# Approximate values from a learned model for known or invented materials (not simulated directly)

amorphous Ti57Ba27Nb11Ga5 oxide by ML-r2SCAN (remark: a learned potential made the glass) → static dielectric constant 20.2
amorphous Te87Hf13 oxide by ML-r2SCAN (remark: a learned potential made the glass) → static dielectric constant 20.8
Si0.66Al0.28Y0.06O1.26N0.38 glass by ML-r2SCAN (remark: a learned potential made the glass) → static dielectric constant 6.83
amorphous In33Si8Se18S41 by ML-r2SCAN (remark: a learned potential made the glass) → static dielectric constant 15.1
amorphous In50Ti44Si6 oxide by ML-r2SCAN (remark: a learned potential made the glass) → static dielectric constant 19.9
SiO2–SrO–Al2O3–B2O3 glass (69.7 mol% SiO2, 18 mol% SrO, 7.9 mol% Al2O3, 4.5 mol% B2O3) by ML-r2SCAN (remark: a learned potential made the glass) → static dielectric constant 5.84
Ag28Ge33Te39 glass (at.%) by ML-r2SCAN (remark: a learned potential made the glass) → static dielectric constant 29.8
La2O3–Ta2O5 glass (68 mol% La2O3, 32 mol% Ta2O5) by ML-r2SCAN (remark: a learned potential made the glass) → static dielectric constant 23.1
ZnO–In2O3–Ga2O3–SnO2 glass (44.8 mol% ZnO, 21 mol% In2O3, 18.9 mol% Ga2O3, 15.4 mol% SnO2) by ML-r2SCAN (remark: a learned potential made the glass) → static dielectric constant 14.1
C49H26Si25 glass (mass density 2.109 g cm⁻³) by ML-r2SCAN (remark: a learned potential made the glass) → static dielectric constant 8.2
SiO2–Ta2O5–HfO2 glass (50.6 mol% SiO2, 23.5 mol% Ta2O5, 25.9 mol% HfO2) by ML-r2SCAN (remark: a learned potential made the glass) → static dielectric constant 9.8
amorphous Hf51Ta34La15 oxide by ML-r2SCAN (remark: a learned potential made the glass) → static dielectric constant 19.8
La2O3–HfO2–Ta2O5 glass (37.5 mol% La2O3, 43.8 mol% HfO2, 18.8 mol% Ta2O5) by ML-r2SCAN (remark: a learned potential made the glass) → static dielectric constant 21.9
SiO2–Al2O3–B2O3–SrO glass (49.3 mol% SiO2, 23.9 mol% Al2O3, 21 mol% B2O3, 5.8 mol% SrO) by ML-r2SCAN (remark: a learned potential made the glass) → static dielectric constant 5.13
SiO2–TiO2–GeO2 glass (57 mol% SiO2, 28 mol% TiO2, 15 mol% GeO2) by ML-r2SCAN (remark: a learned potential made the glass) → static dielectric constant 6.28
Al0.73P0.16Zr0.11O1.23N0.33 glass by ML-r2SCAN (remark: a learned potential made the glass) → static dielectric constant 9.7
amorphous Al42Hf34Zr18Si6 oxide by ML-r2SCAN (remark: a learned potential made the glass) → static dielectric constant 14.4
WO3–Nb2O5 glass (80.2 mol% WO3, 19.8 mol% Nb2O5) by ML-r2SCAN (remark: a learned potential made the glass) → static dielectric constant 13.8
Hf31Te69 glass (at.%) by ML-r2SCAN (remark: a learned potential made the glass) → static dielectric constant 20.8
amorphous Si56Ti27Ta17 oxide by ML-r2SCAN (remark: a learned potential made the glass) → static dielectric constant 8.1
amorphous B96Ti4 oxide by ML-r2SCAN (remark: a learned potential made the glass) → static dielectric constant 3.81
W32Te15Se16S37 glass (at.%) by ML-r2SCAN (remark: a learned potential made the glass) → static dielectric constant 13.9
Al2O3–SiO2–Nb2O5–Y2O3 glass (39.6 mol% Al2O3, 50.7 mol% SiO2, 6 mol% Nb2O5, 3.7 mol% Y2O3) by ML-r2SCAN (remark: a learned potential made the glass) → static dielectric constant 7.6
amorphous Hf50Ba25Si25 oxide by ML-r2SCAN (remark: a learned potential made the glass) → static dielectric constant 12.9
amorphous Ti66N34 oxynitride with 18% N by ML-r2SCAN (remark: a learned potential made the glass) → static dielectric constant 28.8
amorphous Ge31Ga13Se48Hf8 by ML-r2SCAN (remark: a learned potential made the glass) → static dielectric constant 18.9
In27Ge26S47 glass (at.%) by ML-r2SCAN (remark: a learned potential made the glass) → static dielectric constant 23.0
Al0.39Y0.34In0.18B0.09O1.27N0.16 glass by ML-r2SCAN (remark: a learned potential made the glass) → static dielectric constant 13.6
ZrO2–La2O3–TiO2 glass (70.7 mol% ZrO2, 19.8 mol% La2O3, 9.6 mol% TiO2) by ML-r2SCAN (remark: a learned potential made the glass) → static dielectric constant 24.3
amorphous B53Al28Si9Ge10 oxide by ML-r2SCAN (remark: a learned potential made the glass) → static dielectric constant 4.77
amorphous Zr67Hf26Si7 oxide by ML-r2SCAN (remark: a learned potential made the glass) → static dielectric constant 21.1
Ge9Sb24Se67 glass (at.%) by ML-r2SCAN (remark: a learned potential made the glass) → static dielectric constant 17.7